Moreover, Zr2.02Ti0.98N4 has an ML-estimated band gap E_g of 0.92 eV.

Moreover, SbTe2 has an ML-estimated bulk modulus of 37.6 GPa.